Estimates for ideal, clean interfaces

Pm-3n V3Sb(110) on Fm-3m BaO(100) by ML-estimated r2SCAN+rVV10 (remark: this method failed a lab check: work of separation) → ideal work of separation 1.93 J m⁻²
trigonal silver subfluoride (01-11) on a cubic iron monosilicide (100) substrate by ML-estimated r2SCAN+rVV10 (remark: this method failed a lab check: work of separation) → ideal work of separation 2.13 J m⁻²
tantalum nitride (10-11) (P-6m2) on a cubic RuGe(110) substrate by ML-estimated r2SCAN+rVV10 (remark: this method failed a lab check: work of separation) → ideal work of separation 3.86 J m⁻²
B2 NdCd(111) on a hexagonal dysprosium(0001) substrate by ML-estimated r2SCAN+rVV10 → ideal work of separation 2.09 J m⁻²
Pnnm FeAs2(001) on P63/mmc MoTe2(0001) by ML-estimated r2SCAN+rVV10 → ideal work of separation 0.81 J m⁻²
Ir(111) on AlPO4(10−12) (berlinite structure) by ML-estimated r2SCAN+rVV10 (remark: this method failed a lab check: a work of adhesion's change between two substrates) → ideal work of separation 0.83 J m⁻²
MgCu2-type HfMo2(111) on a rhombohedral alumina(01-12) substrate by ML-estimated r2SCAN+rVV10 (remark: this method failed a lab check: work of separation) → ideal work of separation 2.25 J m⁻²
Im-3m Li(110) on P2/c InTaO4(010) by ML-estimated r2SCAN+rVV10 (remark: this method failed a lab check: work of separation) → ideal work of separation 2.41 J m⁻²